Machine-learning estimates, not calculations

Within surrogate r2SCAN+rVV10, Fm-3m NiSi2(111) on Pnma SrZnO2(100) (remark: this method failed a lab check: work of separation) is found to have an interfacial work of separation of 1.52 J/m^2.
Within surrogate r2SCAN+rVV10, R-3m Bi(01-12) on R3m GeTe(11-20) (remark: this method failed a lab check: work of separation) is found to have an interfacial work of separation of 0.46 J/m^2.
Within surrogate r2SCAN+rVV10, LiI(111) with an Al4C3(0001) overlayer is found to have an interfacial work of separation of 0.37 J/m^2.
Within surrogate r2SCAN+rVV10, YH2(110) with a FeRh(100) overlayer is found to have an interfacial work of separation of 2.21 J/m^2.